Estimates, from a fitted model

# ML-estimated thermal conductivity [W/(m K)]; ML-estimated Debye temperature θ_D [kelvins]; ML-estimated formation enthalpy [eV/atom]; ML-estimated bulk modulus B [GPa]; ML-estimated linear expansion coefficient [10⁻⁶/K]
Y3Zr3Ni3O4 10 370 -2.21 141 10
KRb2TaS4 0.9 160 -1.43 16.9 31
TiCo0.94Pd0.06Sb 17 410 -0.66 138 9
Cs(SrP)2 1.2 200 -1.01 29.2 20
TbSbPd 2.2 260 -1.22 95 12
LaCuSCl 1.2 280 -1.83 62 16
Ba5In2Sb6 0.8 180 -0.96 33.2 16
Al0.8633B2Au0.0267 140 810 -0.11 172 10
Sb8Se3S9 1.0 200 -0.28 28.3 18
CsTbTe2 1.2 160 -1.61 28.9 18
MnSnS2 1.2 260 -0.71 42.4 14
Zn0.1Co0.9Br 1.4 170 -0.53 25.2 24
AlFeSe3 2.9 220 -0.72 36.2 13
ZrO1.8Se0.2 4.6 510 -3.59 179 7.5
YbCoSb 3.9 240 -0.69 92 13
CuBiOBr2 0.64 170 -0.85 40.1 19
LiSmP2O7 1.6 450 -3.00 75 12
CaGa2P2O7 2.3 390 -2.60 62 8
B5H3O 10 530 -0.58 18.6 24
KH3ClF7 0.8 210 -1.44 13.5 41
P2PtO6 9 300 -1.90 34.1 15
ZnSbS 2.7 250 -0.46 44.3 11
Sc2Ge2O7 7.2 560 -2.87 159 3.9
MgSiN2Yb0.0198Fe0.0002O0.03 19 870 -1.42 183 4.2